# Approximate values from a learned model for materials that may not exist (not calculations)

At the ML-r2SCAN level, Hf₄BaS₄ (Fmmm, No. 69) shows a bandwidth of hyperbolic dispersion of 0.000 eV.